Neural-network predictions for known or invented materials (not calculations):

C6H9BrN4O [P-1] | ML-GW (G0W0 from HSE06) | predicted band gap 5.89 eV